ML-r2SCAN shifted to the HSE06 gap gives CsLaMgTe₃ [P6₃/mmc, no. 194] an ideal PCE at 0.5 μm absorber thickness (direct transitions only) of 7.1 %.